Estimates for ideal, clean interfaces

| crystal | method | remark | work of separation W_sep [J/m^2] |
|---|---|---|---|
| P63/mmc Hf(10-11) on Cmcm ScSi(010) | ML-estimated r2SCAN+rVV10 | - | 2.6 |
| Fm-3m Co(110) on Fd-3m NdMg2(111) | ML-estimated r2SCAN+rVV10 | - | 3.2 |
| film of TaN(11-20) [P-62m] on PbClF(001) | ML-estimated r2SCAN+rVV10 | this method failed a lab check: work of separation | 0.4 |
| film of Th(111) on ScCl3(0001) | ML-estimated r2SCAN+rVV10 | this method failed a lab check: work of separation | 0.5 |